Surrogate-model predictions for known or invented materials

RhSnS4 (C2/m) was studied in ML-r2SCAN+rVV10, where its lowest plasma frequency equals 1.51 eV.

Na2WSe4 (P-42m) was studied in ML-r2SCAN+rVV10, where its electron mass (in the ab plane) equals 1.32 m_e.

Within ML-DFT-r2SCAN, Ba3Ta2Cu3Se6O8 (I4/mmm) is found to have a predicted band gap with spin-orbit coupling of 0.01 eV.

Within ML-DFT-r2SCAN, Sn2AcScTi2O9 (Cmmm) is found to have a predicted least direct gap with spin-orbit coupling of 1.47 eV.

Within ML-HSE06 with spin–orbit coupling, GaAs/Al0.125Ga0.875Sb on InP(001) is found to have a predicted second layer's gap of 0.73 eV.

Within ML-r2SCAN+rVV10 shifted to the HSE06 gap, Rb5OHBr2 (Immm) is found to have a refractive index at 589 nm (along c) of 1.66.

Within ML-r2SCAN+rVV10, RuAl(110) in contact with Ta-terminated Ta2B(001) (remark: this method failed a lab check) is found to have a contact angle of 31 degrees.

Within ML-r2SCAN+rVV10 and r2SCAN, C16H14S2 (Pc) is found to have a highest polar longitudinal frequency of 3223 cm-1.

Within ML-DFT-r2SCAN, WAg (Pnma) is found to have a widest phonon gap of 4 cm-1.

ScRh3O6 (C2/m) was studied in ML-DFT-HSE06, where its predicted least direct gap equals 3.14 eV.

B on Si's site in Al4SiO8 (C2/m) (in the growth that favours it most) was studied in ML-r2SCAN with HSE06 band edges (remark: further charges may be stable), where its formation energy with Fermi level at valence band top (charge 0) equals 2.99 eV.

FrK3Er4S8 (Cm) was studied in ML-r2SCAN+rVV10 shifted to the HSE06 gap, where its Abbe number equals 16.6.

Within ML-DFT-r2SCAN, a (010)-oriented surface of Cs3LiNb2O7 (C222_1) is found to have a tensile surface stress averaged over directions of 0.11 N/m.

Within ML-r2SCAN+rVV10, Li2BeSiO4 (I-42m) is found to have a distance to the next conduction band of 2.26 eV.

Pd(111) in contact with MgGa2O4(001) was studied in ML-r2SCAN+rVV10 (remark: this method failed a lab check), where its contact angle equals 115 degrees.

a BAs(110)/KMgH3(100) junction was studied in ML-r2SCAN+rVV10, where its interface dipole equals 1.67 eV.